AlScSr2S5 (space group Cmc21, no. 36), Sc on the Al site (Sc_Al) by ML-HSE06 hybrid DFT (remark: further charges may be stable) → charge-state transition level (+/0) referenced to the VBM 0.16 eV
Cd2Ge2AsP3 (space group C2, no. 5), As vacancy (V_As) by ML-HSE06 hybrid DFT (remark: further charges may be stable) → charge-state transition level (+/0) referenced to the VBM 0.35 eV
ScBO3 (space group R-3c, no. 167), Ca-for-Sc substitution (Ca_Sc) by ML-r²SCAN with HSE06 band edges (remark: further charges may be stable) → charge-state transition level (+/0) referenced to the VBM 0.50 eV
TiCd2O4 (space group P4322, no. 95), interstitial H (H_i) by ML-r²SCAN with HSE06 band edges (remark: further charges may be stable) → charge-state transition level (+/0) referenced to the VBM 3.23 eV
AgVO3·H2O (space group Pnma), N on O's site by ML-r²SCAN+rVV10 with HSE06 band edges (remark: further charges may be stable) → charge-state transition level (+/0) referenced to the VBM 0.77 eV
Nb3NaO8 (space group Cmcm, no. 63), Na interstitial (Na_i) by ML-DD-RSH-CAM (remark: further charges may be stable) → charge-state transition level (+/0) referenced to the VBM 5.28 eV
Al4SrS7 (space group Pmn21, no. 31), S vacancy (V_S) by ML-HSE06 hybrid DFT (remark: further charges may be stable) → charge-state transition level (+/0) referenced to the VBM 1.94 eV
MgCaO2 (space group Pna21, no. 33), Ni-for-Ca substitution (Ni_Ca) by ML-r²SCAN with HSE06 band edges (remark: further charges may be stable) → charge-state transition level (+/0) referenced to the VBM 1.66 eV
Ba3Sn2P4 (space group P21/c), Se on P's site by ML-HSE06 hybrid DFT (remark: further charges may be stable) → charge-state transition level (+/0) referenced to the VBM 1.32 eV
ordered MoSe1.5S0.5 (space group P3m1, no. 156), Se interstitial (Se_i) by ML-r²SCAN+rVV10 with HSE06 band edges (remark: further charges may be stable) → charge-state transition level (+/0) referenced to the VBM 0.21 eV
Ga3InAl4As8 (space group Ibam, no. 72), As on the Al site (As_Al) by ML-DD-RSH-CAM (remark: further charges may be stable) → charge-state transition level (+/0) referenced to the VBM 0.99 eV
AlNiBa2N3 (space group Pbca, no. 61), Si-for-Al substitution (Si_Al) by ML-HSE06 hybrid DFT (remark: further charges may be stable) → charge-state transition level (+/0) referenced to the VBM 1.97 eV
BaY2Si2O7F2 (space group P-1), Zr on Y's site by ML-DD-RSH-CAM (remark: further charges may be stable) → charge-state transition level (+/0) referenced to the VBM 6.50 eV
TiY2O5 (space group Pnma, no. 62), vanadium-for-Y substitution by ML-r²SCAN with HSE06 band edges (remark: further charges may be stable) → charge-state transition level (+/0) referenced to the VBM 2.58 eV
Ba2CaAl2P4 (space group C2/m), Si on Al's site by ML-r²SCAN+rVV10 with HSE06 band edges (remark: further charges may be stable) → charge-state transition level (+/0) referenced to the VBM 0.99 eV
Ca2LaNbO6 (space group R3), Ho on Ca's site by ML-HSE06 hybrid DFT (remark: further charges may be stable; 4f levels left out) → charge-state transition level (+/0) referenced to the VBM 4.45 eV
cubic ZnO2, Rh-for-O substitution (Rh_O) by ML-r²SCAN with HSE06 band edges (remark: further charges may be stable) → charge-state transition level (+/0) referenced to the VBM 1.27 eV
Y5C3N (space group P63/mmc), N vacancy by ML-DD-RSH-CAM (remark: further charges may be stable) → charge-state transition level (+/0) referenced to the VBM 0.90 eV
ZnDy2GeO6 (space group R3, no. 146), F-for-O substitution (F_O) by ML-HSE06 hybrid DFT (remark: further charges may be stable; 4f levels left out) → charge-state transition level (+/0) referenced to the VBM 4.94 eV
CuBSe2 (space group Pna21, no. 33), Cr-for-Cu substitution (Cr_Cu) by ML-DD-RSH-CAM (remark: further charges may be stable) → charge-state transition level (+/0) referenced to the VBM 1.05 eV
SeAs2 (space group P21/c, no. 14), As vacancy (V_As) by ML-r²SCAN with HSE06 band edges (remark: further charges may be stable) → charge-state transition level (+/0) referenced to the VBM 0.21 eV
Al2NiGeO6 (space group R3, no. 146), Te-for-O substitution (Te_O) by ML-HSE06 hybrid DFT (remark: further charges may be stable) → charge-state transition level (+/0) referenced to the VBM 2.25 eV
ordered Mg0.25Hg0.75Se (space group P-43m, no. 215), La-for-Hg substitution (La_Hg) by ML-HSE06 hybrid DFT (remark: further charges may be stable) → charge-state transition level (+/0) referenced to the VBM 0.76 eV
Zn2HgBaTe2Se2 (space group P3m1, no. 156), Te vacancy (V_Te) by ML-DD-RSH-CAM (remark: further charges may be stable) → charge-state transition level (+/0) referenced to the VBM 0.70 eV
In2Ca2O5 (space group Ima2, no. 46), interstitial Li (Li_i) by ML-HSE06 hybrid DFT (remark: further charges may be stable) → charge-state transition level (+/0) referenced to the VBM 2.54 eV
SnAu3Cs4 (space group I-43m, no. 217), interstitial H (H_i) by ML-HSE06 hybrid DFT (remark: further charges may be stable) → charge-state transition level (+/0) referenced to the VBM 0.61 eV
ordered Ga0.75Al0.25N (space group P-43m, no. 215), C-for-N substitution (C_N) by ML-r²SCAN with HSE06 band edges (remark: further charges may be stable) → charge-state transition level (+/0) referenced to the VBM 0.51 eV
SrY2O4 (space group Pnma), O vacancy by ML-DD-RSH-CAM (remark: further charges may be stable) → charge-state transition level (+/0) referenced to the VBM 5.24 eV
ZnCN2 (space group I-4m2, no. 119), N vacancy (V_N) by ML-HSE06 hybrid DFT (remark: further charges may be stable) → charge-state transition level (+/0) referenced to the VBM 3.10 eV
Ba3NF3 (space group P21/m, no. 11), S-for-N substitution (S_N) by ML-HSE06 hybrid DFT (remark: further charges may be stable) → charge-state transition level (+/0) referenced to the VBM 2.26 eV
Zr2Gd2O7 (space group Cc, no. 9), Zr vacancy (V_Zr) by ML-r²SCAN with HSE06 band edges (remark: further charges may be stable) → charge-state transition level (+/0) referenced to the VBM 1.42 eV
As2Te3 (space group I213, no. 199), As vacancy (V_As) by ML-r²SCAN+rVV10 with HSE06 band edges (remark: further charges may be stable) → charge-state transition level (+/0) referenced to the VBM 0.42 eV